All values below are estimates from a machine-learned model of what the named method would give, not calculations or measurements. Some random noise has been added.

The segregation energy (minimum dopant energy over interface sites minus its energy within the semiconductor) that surrogate r²SCAN assigns to the BaSi₆/Si(100) interface with one hydrogen atom in an interstitial position (remark: an idealized interface) is about -1.2 eV.
For the segregation energy (minimum dopant energy over interface sites minus its energy within the semiconductor) of an extra sulfur atom between lattice sites where TiN meets SiGe(100) (remark: an idealized interface), surrogate r²SCAN yields -4.55 eV.
Turning to an interstitial carbon atom at the interface of Ta₂C on Ge(111) (remark: an idealized interface), the surrogate r²SCAN interface segregation energy (referenced to the dopant inside the semiconductor, negative if the best interface site attracts it) amounts to -2.88 eV.
The surrogate r²SCAN prediction for the segregation energy (best interface site versus semiconductor bulk, negative values favour pile-up) of sulfur on a host lattice site at the junction of ZrSi₂ and SiGe(100) (remark: an idealized interface) is -2.6 eV.
The entry for a single nitrogen atom replacing Si at the Si(100) face beneath a layer of a-Al₀.₆Si₀.₄O₁.₇ (remark: an idealized interface; a learned potential made the glass) records the surrogate r²SCAN segregation energy per dopant atom as -1.8 eV.
We report the surrogate r²SCAN dopant segregation energy (best interface site relative to the semiconductor interior, negative if the interface is preferred) for aluminum at an interstitial site at the interface between Re and Si(111) (remark: an idealized interface) as about -1.0 eV.
The interface segregation energy (lowest-energy interface site minus semiconductor bulk site) obtained with surrogate r²SCAN for one iron atom in an interstitial position in the interfacial region of Nb₃Pt/Si(100) (remark: an idealized interface) is about -2.3 eV.
Question: For substitutional nitrogen at the junction of ScGe and Si(100) (remark: an idealized interface), what is the interface segregation energy (referenced to the dopant inside the semiconductor, negative if the best interface site attracts it) in surrogate r²SCAN? Answer: -3.0 eV.
Here the interface segregation energy (referenced to the dopant inside the semiconductor, negative if the best interface site attracts it) for the YSi (CrB type)/Ge(110) interface with the nickel interstitial (remark: an idealized interface) is given by surrogate r²SCAN as about -1.7 eV.
If you need the best-site segregation energy for the cobalt interstitial in the interfacial region of BaSi₆/Si(100) (remark: an idealized interface), surrogate r²SCAN gives -1.10 eV.
In the case of an interface between PdSi and SiGe(110) containing an interstitial fluorine atom (remark: an idealized interface), the dopant segregation energy (positive if the dopant prefers the semiconductor interior to every interface site) from surrogate r²SCAN is about -1.5 eV.
